These calculated values have been blurred a little, so none is exact.

The Schottky barrier height for holes obtained with approximate r2SCAN with HSE06 band edges for a ZrNi$_3$/AlP(001) Schottky junction (remark: this method failed its lab check) is 1.77 eV.
The approximate r2SCAN+rVV10 with HSE06 band edges value of the Schottky barrier height for holes for Tm(10-10) on a Ta$_3$N$_5$(110) substrate (remark: this method failed a lab check: a barrier's change between two metals on one substrate; 4f levels left out) is 2.29 eV.
As for Pd$_4$S(110) on a CaMg$_2$Bi$_2$(10-11) substrate (remark: this method failed a lab check: a barrier's change between two metals on one substrate), the Schottky barrier height for holes with approximate r2SCAN+rVV10 with HSE06 band edges comes out at -0.3 eV.
Result for a ZrRh$_3$/AlN(0001) Schottky junction (remark: this method failed its lab check), approximate r2SCAN with HSE06 band edges level, Schottky barrier height for holes: about 2.80 eV.
Within the approximate r2SCAN+rVV10 with HSE06 band edges approximation, the Schottky barrier height for holes for LaMg$_3$(111) on a rhombohedral Al$_2$O$_3$(01-12) substrate (remark: this method failed a lab check: a barrier's change between two metals on one substrate) takes the value 5.20 eV.
Next is Ru(10-11) on a 6H SiC(10-10) substrate (remark: this method failed a lab check: a barrier's change between two metals on one substrate), where approximate r2SCAN+rVV10 with HSE06 band edges puts the Schottky barrier height for holes at about 1.19 eV.
Entry for Nb$_5$N$_6$(0001) on a BaAgP(0001) substrate (remark: this method failed a lab check: a barrier's change between two metals on one substrate): approximate r2SCAN+rVV10 with HSE06 band edges Schottky barrier height for holes = 0.15 eV.
The approximate r2SCAN with HSE06 band edges value of the Schottky barrier height for holes for Mo8P5 on SiGe(001) (remark: this method failed its lab check) is 0.67 eV.
In approximate r2SCAN with hybrid band edges, the valence band offset (barrier for holes) associated with a SiGe$_3$ channel with an amorphous Mg$_{0.8}$Ta$_{0.2}$O$_{1.3}$ dielectric (remark: a learned potential made the glass; this method failed its lab check) is 3.08 eV.
Based on approximate r2SCAN+rVV10 with HSE06 band edges, the Schottky barrier height for holes for TiSi$_2$(001) [Fddd] on a rhombohedral InSe(0001) substrate (remark: this method failed a lab check: a barrier's change between two metals on one substrate) is estimated at about 1.60 eV.
Question: For TbHg(110) on a RuSi(110) substrate (remark: this method failed a lab check: a barrier's change between two metals on one substrate; 4f levels left out), what is the Schottky barrier height for holes in approximate r2SCAN+rVV10 with HSE06 band edges? Answer: about 0.3 eV.
Next is a Ta/β-Ga$_2$O$_3$(100) Schottky junction (remark: this method failed its lab check), where approximate r2SCAN with HSE06 band edges puts the Schottky barrier height for holes at 4.13 eV.
We report the approximate r2SCAN+rVV10 with HSE06 band edges Schottky barrier height for holes for NiSi$_2$(110) on an InNbO$_4$(110) substrate (remark: this method failed a lab check: a barrier's change between two metals on one substrate) as about 3.86 eV.
